All values below are estimates from a machine-learned model of what the named method would give, not calculations or measurements. Some random noise has been added.

With the ML-HSE06 hybrid DFT functional, the E_b (neutral pair from neutral constituents, isolated defects minus complex) for H on Ge's site next to P on Si's site in zinc-blende SiGe (F-43m, an ordered alloy) works out to about 1.57 eV.
Q: What is the ML-HSE06 hybrid DFT binding energy (positive if they attract) (between neutral defects) for a vacancy of Si next to Fe on Si's site in diamond cubic Si (Fd-3m)? A: 2.4 eV.
ML-HSE06 hybrid DFT | a substitutional cobalt impurity next to interstitial copper (Co<sub>Ge</sub>–Cu<sub>i</sub>) in Ge | binding energy E<sub>b</sub> (neutral defects, > 0 is attractive) | 1.45 eV
Checked the ML-HSE06 hybrid DFT trapping energy (energy released when the neutral cluster binds one more neutral interstitial) for diamond cubic Si (Fd-3m) containing the Ta_i defect attached to the ZnV cluster and got about 2.7 eV.
